{"formula": "PdRuMoO6 (1 1 0) surface", "sg": "P42nm", "xc": "ML-r2SCAN+rVV10", "specific surface energy [J/m2]": 1.06}
{"formula": "Bi2In4S9", "sg": "P-3c1", "case": "substitutional Al impurity at the In site (Al_In)", "xc": "ML-HSE06", "remark": "further charges may be stable", "trap level Et − Ev (0/−1) [eV]": 2.16}
{"formula": "tetragonal Zr3GeO8(001) on an orthorhombic RuB2(001) substrate", "xc": "ML-r2SCAN+rVV10", "remark": "this method failed a lab check", "work of separation (WoS) [J/m2]": 2.01}
{"formula": "MnGe (1 1 0) surface", "sg": "P213", "xc": "ML-r²SCAN", "specific surface energy [J/m2]": 0.94}
{"formula": "Hf6NbSn2", "sg": "P-62m", "xc": "ML-r²SCAN", "ωp [eV]": 2.44}
{"formula": "SrZrCo12Sn15Pd (1 0 0) surface", "sg": "C2/m", "xc": "ML-r²SCAN", "WF [eV]": 3.99}
{"formula": "YSb contact to Si(100), with Zn segregation", "xc": "ML-r2SCAN with HSE06 band edges", "remark": "this method failed a lab check", "electron Schottky barrier [eV]": 0.34}
{"formula": "TiSr2CrO5", "sg": "R3m", "xc": "ML-r2SCAN+U", "remark": "without LO-TO splitting", "highest phonon wavenumber at q = 0 (without LO–TO splitting) [cm⁻¹]": 735}